Estimates, from a fitted model

# ML-estimated Debye temperature Θ_D [K]; ML-estimated bulk modulus [GPa]
Pt0.99Ni0.01Se2 = 207, 49
Bi$_4$Te$_{2.2}$Se$_{0.8}$ = 150, 43
La$_2$B$_8$Ru$_7$ (P4$_2$/m, No. 84) = 473, 210
LaScO = 310, 75
NdSbP = 265, 67
Ti$_2$NiC = 528, 170
LaCu$_{0.28}$Ag$_{0.12}$Te$_2$ = 207, 51
TiNbTaC$_3$ = 719, 290
CsMg$_3$FeBr$_3$Cl$_6$ = 203, 21
Zn$_2$Ta$_3$ = 328, 180
Ba$_3$NiRhO$_6$ = 293, 110
NiSb7S3 = 216, 48
Mo$_5$P$_{0.82}$B$_{2.18}$ = 496, 280
Si$_4$Dy$_3$Mn$_{29}$B$_{10}$ = 521, 150
Ru$_5$Cu = 492, 270
SrNi$_5$ = 362, 120